Estimates for ideal, clean interfaces

{"compound": "Sr(10-11) [P63/mmc]/RbHoO2(10-14) [R-3m]", "method": "ML-estimated r²SCAN+rVV10", "remark": "this method failed a lab check: work of separation", "interface separation energy [J/m²]": 0.79}